Machine-learning estimates, not calculations

{"formula": "I4/mmm NbPd3(112) on Cmcm BaPdS2(110)", "xc": "surrogate r²SCAN+rVV10", "remark": "this method failed a lab check: work of separation", "work of separation [J/m²]": 1.54}
{"formula": "Pnma CaSc2O4(100) on F-43m SiC(111)B", "xc": "surrogate r²SCAN+rVV10", "work of separation [J/m²]": 1.94}
{"formula": "Pnma tin selenide (100) deposited on R-3m copper gallium oxide (01-12)", "xc": "surrogate r²SCAN+rVV10", "work of separation [J/m²]": 0.51}
{"formula": "P63/mmc nickel arsenide (10-10) deposited on P21/c Mg3P2O8(011)", "xc": "surrogate r²SCAN+rVV10", "remark": "this method failed a lab check: work of separation", "work of separation [J/m²]": 0.35}
{"formula": "Pmmn Ag3Sn(001) deposited on R-3m potassium lutetium sulfide (10-11)", "xc": "surrogate r²SCAN+rVV10", "remark": "this method failed a lab check: work of separation", "work of separation [J/m²]": 0.46}
{"formula": "Pnma TcP3(100) deposited on P63/mmc lithium peroxide (0001)", "xc": "surrogate r²SCAN+rVV10", "work of separation [J/m²]": 3.16}
{"formula": "Cmcm tin selenide (010) deposited on Pnnm calcium chloride (100)", "xc": "surrogate r²SCAN+rVV10", "work of separation [J/m²]": 0.19}
{"formula": "I4/mmm titanium trialuminide (101) deposited on Pbam Y4C5(010)", "xc": "surrogate r²SCAN+rVV10", "work of separation [J/m²]": 2.7}